ML estimates for possibly hypothetical materials (not calculations)

[ML-HSE06 with spin–orbit coupling] In0.75Ga0.25As/InAs0.625P0.375 on GaSb(001) (remark: this method failed a lab check): electron barrier from the first layer into the second = 0.17 eV
[ML-DFT (r2SCAN)] LaGe [Cmcm]: mean linear thermal expansion at 300 K = 12.0 ppm/K
[ML-r²SCAN+rVV10 with HSE06 band edges] iridium(111)/calcium oxide (001): electron barrier = 3.26 eV
[ML-RPBE] Ir3Ni3Zn4La3 [P6_3/mmc], (10-10) surface plane: adsorption energy of N by RPBE = -0.51 eV
[ML-DFT (r2SCAN)] ScCu contact on F-terminated diamond(001): interface energy = -2.74 J/m²
[ML-DFT (r2SCAN)] HgCa2MgF8 [Pmmm]: mean electron effective mass = 0.75 electron masses
[an ML model of a dielectric-dependent hybrid with spin–orbit coupling] Ba0.5Sr0.5Zr0.75Ti0.25O3/PbZr0.5Sn0.5O3 on KTaO3(001) (remark: this method failed a lab check): hole barrier from the first layer into the second = -0.88 eV
[ML-r²SCAN+rVV10] KPb4Ta3O12 [P6_3]: predicted band gap = 3.30 eV